# Values estimated by a neural network for known or invented materials (not simulated directly)

When La6In2Ir2Rh9 (P-42_1m, tetragonal) is calculated with ML-DFT-r2SCAN, the ρ × λ (best axis) is 20.8 ×10⁻¹⁶ Ω m².
We ran ML-DFT-r2SCAN on ZrNbAu2Sn4 (P4mm, tetragonal) and found that its ρ × λ (best axis) is 25.7 ×10⁻¹⁶ Ω m².